Surrogate-model predictions

N at an O site paired with a missing O atom in polar orthorhombic HfO2 was studied in ML-HSE06, where its binding energy (positive if they attract) (between neutral defects) equals 2.37 eV.